# Output of a DFT surrogate for materials that may not exist (not simulated directly)

Lu2Cu2O2SeS (P4mm, tetragonal) by ML-r2SCAN shifted to the HSE06 gap => estimated absorption onset relative to the band gap 0.064 eV